Estimated by a model fitted to DFT

Nb(110) on V-ended V3Si(001) (A15 structure) was studied in ML-estimated r2SCAN+rVV10 (remark: this method has passed no lab check, and failed one on pairs that react), where its work of separation W_sep equals 4.23 J/m2.

Within ML-estimated r2SCAN+rVV10, a monoclinic Pt6Si5(001)/trigonal Pr2O2Se(0001) junction (remark: this method failed a lab check: work of separation) is found to have a work of separation W_sep of 1.55 J/m2.

Within ML-estimated r2SCAN+rVV10, I4/mmm MoSi2(101) on F-43m SiC(110) (remark: this method failed a lab check: work of separation) is found to have a work of separation W_sep of 3.8 J/m2.

a cubic LaH2(111)/fcc Au(111) junction was studied in ML-estimated r2SCAN+rVV10, where its work of separation W_sep equals 2.28 J/m2.

Within ML-estimated r2SCAN+rVV10, Y(0001) on ZrO2(001) (baddeleyite structure) (remark: this method failed a lab check: a work of adhesion's change between two substrates) is found to have a work of separation W_sep of 2.4 J/m2.

a monoclinic Ni3Sn4(20-1)/orthorhombic CaSO4(001) junction was studied in ML-estimated r2SCAN+rVV10 (remark: this method failed a lab check: work of separation), where its work of separation W_sep equals 0.29 J/m2.

an orthorhombic RuGa2(010)/cubic BAs(110) junction was studied in ML-estimated r2SCAN+rVV10, where its work of separation W_sep equals 1.75 J/m2.

a tetragonal WSi2(001)/orthorhombic Ca2SnO4(010) junction was studied in ML-estimated r2SCAN+rVV10 (remark: this method failed a lab check: work of separation), where its work of separation W_sep equals 2.67 J/m2.

CeO2(110) (fluorite structure) covered by Al3Sc(111) was studied in ML-estimated r2SCAN+rVV10 (remark: this method failed a lab check: a work of adhesion's change between two substrates), where its work of separation W_sep equals 2.12 J/m2.

an orthorhombic W2C(010)/hexagonal NiSb(10-10) junction was studied in ML-estimated r2SCAN+rVV10, where its work of separation W_sep equals 2.47 J/m2.

P63/mmc Nd(0001) on Pm-3n Nb3Sn(100) was studied in ML-estimated r2SCAN+rVV10, where its work of separation W_sep equals 2.77 J/m2.

a B20 PdGa(100)/cubic LaRu2(100) junction was studied in ML-estimated r2SCAN+rVV10, where its work of separation W_sep equals 2.78 J/m2.

Within ML-estimated r2SCAN+rVV10, a cubic Si(111)/NaCl-type LuN(100) junction is found to have a work of separation W_sep of 1.77 J/m2.

a cubic PtSn2(110)/cubic AlAs(110) junction was studied in ML-estimated r2SCAN+rVV10 (remark: this method failed a lab check: work of separation), where its work of separation W_sep equals 0.86 J/m2.

Pm-3m FeNi3(110) on R3m BaTiO3(11-20) was studied in ML-estimated r2SCAN+rVV10 (remark: this method failed a lab check: work of separation), where its work of separation W_sep equals 1.55 J/m2.

I41md TaP(101) on P63/mmc Os(10-11) was studied in ML-estimated r2SCAN+rVV10, where its work of separation W_sep equals 5.17 J/m2.

a tetragonal SnO2(110)/orthorhombic Ca2Si(100) junction was studied in ML-estimated r2SCAN+rVV10, where its work of separation W_sep equals 1.82 J/m2.

an orthorhombic K2Se3(010)/tetragonal WO3(001) junction was studied in ML-estimated r2SCAN+rVV10, where its work of separation W_sep equals 0.55 J/m2.

Within ML-estimated r2SCAN+rVV10, an A15 Nb3Te(100)/cubic Si(110) junction (remark: this method failed a lab check: work of separation) is found to have a work of separation W_sep of 3.23 J/m2.

Imm2 Cu2SnTe3(121) on I4/mmm Pa(101) was studied in ML-estimated r2SCAN+rVV10, where its work of separation W_sep equals 2.52 J/m2.

Within ML-estimated r2SCAN+rVV10, a tetragonal NiSi3P4(100)/cubic SrSe(100) junction is found to have a work of separation W_sep of 0.34 J/m2.

a tetragonal Ta2Ni(211)/orthorhombic FeSe2(001) junction was studied in ML-estimated r2SCAN+rVV10 (remark: this method failed a lab check: work of separation), where its work of separation W_sep equals 3.79 J/m2.

Within ML-estimated r2SCAN+rVV10, a B2 TbMg(100)/cubic SrTe(100) junction (remark: this method failed a lab check: work of separation) is found to have a work of separation W_sep of 0.91 J/m2.

Within ML-estimated r2SCAN+rVV10, an α-Ti3AlC2(0001)/orthorhombic ZrSi(111) junction is found to have a work of separation W_sep of 3.66 J/m2.

a tetragonal MoSi2(110)/tetragonal NbP(001) junction was studied in ML-estimated r2SCAN+rVV10, where its work of separation W_sep equals 4.57 J/m2.

Within ML-estimated r2SCAN+rVV10, W(110) on ZnAl2O4(001) (spinel structure) (remark: this method failed a lab check: a work of adhesion's change between two substrates) is found to have a work of separation W_sep of 1.57 J/m2.

a cubic LaNi2(111)/hexagonal SrPd5(11-21) junction was studied in ML-estimated r2SCAN+rVV10, where its work of separation W_sep equals 3 J/m2.

Within ML-estimated r2SCAN+rVV10, an α-Al(100)/hexagonal Pt2Si3(10-10) junction is found to have a work of separation W_sep of 1.8 J/m2.

Within ML-estimated r2SCAN+rVV10, an antifluorite Be2C(111)/orthorhombic AlGaN2(010) [wurtzite (10-10)] junction is found to have a work of separation W_sep of 2.57 J/m2.

a cubic CdSe(111)A/cubic GeTe(111) junction was studied in ML-estimated r2SCAN+rVV10, where its work of separation W_sep equals 0.63 J/m2.

Within ML-estimated r2SCAN+rVV10, a rhombohedral Ti2O3(01-12)/hexagonal TiB2(0001) junction is found to have a work of separation W_sep of 3.34 J/m2.

Within ML-estimated r2SCAN+rVV10, a C15 PrMg2(110)/tetragonal Hf3Ge2(110) junction is found to have a work of separation W_sep of 2.75 J/m2.